A fitted model's guesses for materials that may not exist

LaZrPd₂ (space group P4/mmm, tetragonal) was studied in ML-r²SCAN, where its ħω_p equals 4.69 eV.
Within ML-r²SCAN, MAX-phase Cr₂GaN is found to have a ħω_p of 2.13 eV.
Within ML-r²SCAN, ZrRhIr₂ (space group P4/mmm, tetragonal) is found to have a ħω_p of 6.26 eV.
Within ML-r²SCAN, Sr₅Zn₅In₆Ga₉ (space group I4̄m2, tetragonal) is found to have a ħω_p of 3.91 eV.
Hf₂Ti₈Al₁₀Zn₂Ru₃ (space group R3m, rhombohedral) was studied in ML-r²SCAN, where its ħω_p equals 1.44 eV.
Within ML-r²SCAN, PdPt₂Sn₄ (space group R3̄m, rhombohedral) is found to have a ħω_p of 6.18 eV.
Ba3Pb2O3 (space group I4/mmm) was studied in ML-r2SCAN+rVV10, where its ħω_p equals 2.79 eV.
Within ML-r²SCAN, Ca₈DyZnGa₃Pd₂ (space group P6̄m2, hexagonal) is found to have a ħω_p of 2.46 eV.
BaCaCuSb₂ (space group Cmc2₁, orthorhombic) was studied in ML-r2SCAN+rVV10, where its ħω_p equals 2.32 eV.
NiRhS₄ (space group P2₁/c, monoclinic) was studied in ML-r²SCAN, where its ħω_p equals 1.86 eV.
MgRh₂Zn (space group P4/mmm, tetragonal) was studied in ML-r²SCAN, where its ħω_p equals 6.73 eV.
Ti₃Ga₄ (space group I4/mmm, tetragonal) was studied in ML-r²SCAN, where its ħω_p equals 3.72 eV.
Ruddlesden-Popper K₃Cu₂F₇ was studied in ML-r²SCAN, where its ħω_p equals 1.66 eV.
TaV₅Si₂ (space group P4̄m2, tetragonal) was studied in ML-r²SCAN, where its ħω_p equals 2.95 eV.
Sr3TiCdInPd8 (space group Imm2) was studied in ML-r²SCAN, where its ħω_p equals 3.00 eV.
Ba₂NiGe₂Au₃ (space group P4₁, tetragonal) was studied in ML-r²SCAN, where its ħω_p equals 2.64 eV.
Within ML-r²SCAN, ZrGe₁₁ (space group Cmmm, orthorhombic) is found to have a ħω_p of 3.20 eV.
Within ML-r²SCAN, VSi2Ir (space group Ama2) is found to have a ħω_p of 2.45 eV.
Lu₃Sc₂₁Ge₈N₈ (space group Pmm2, orthorhombic) was studied in ML-r²SCAN, where its ħω_p equals 2.05 eV.
Within ML-r²SCAN, Mn₁₄VFe₇Mo₄ (space group Cm, monoclinic) is found to have a ħω_p of 1.76 eV.
NaErMg₃Mo₃Rh₂ (space group P4/mmm, tetragonal) was studied in ML-r²SCAN, where its ħω_p equals 3.79 eV.
UIr₂Mg₂ (space group P4/nmm, tetragonal) was studied in ML-r²SCAN, where its ħω_p equals 2.69 eV.
PdPtAu4 (space group Amm2) was studied in ML-r²SCAN, where its ħω_p equals 6.32 eV.
Gd₇BF₁₂ (space group R3̄, rhombohedral) was studied in ML-r2SCAN+rVV10, where its ħω_p equals 0.79 eV.